Values estimated by a neural network for possibly hypothetical materials:

[ML-DFT (r2SCAN)] Sc₃TcAl₂ (space group P3̄m1): modulus of elasticity in shear = 58 GPa
[ML-r2SCAN+rVV10] HgGa₂Al₂ (space group R3̄m): modulus of elasticity in shear = 15.5 GPa
[ML-r2SCAN+rVV10] Pt (001) in contact with MoSi₂ (101) (remark: this method failed a lab check): ideal work of separation (W_sep) = 4.84 J m⁻²
[an ML model of the study of adsorption in HSE06+D4 (starting from r2SCAN's structures)] NdRh₉Ga₄ (space group R3m), (112̄3) face: HSE06+D4 adsorption energy of chlorine = -1.90 eV